Surrogate-model predictions

compound & theory & remark & work of separation [J/m²] \\
\hline
B32 LiGa(111)/hexagonal Mg(10$\bar{1}$1) interface & ML-r2SCAN+rVV10 & - & 0.9 \\
TiAl(101)/N-terminated MoN(11$\bar{2}$0) (δ-MoN structure) interface & ML-r2SCAN+rVV10 & this method has passed no lab check, and failed one on pairs that react & 3.5 \\
cubic LaB$_{6}$(111)/tetragonal Ta$_{5}$Si$_{3}$(101) interface & ML-r2SCAN+rVV10 & - & 3 \\
NiAl(110) on V-ended V3Si(001) (A15 structure) & ML-r2SCAN+rVV10 & this method has passed no lab check, and failed one on pairs that react & 3.2 \\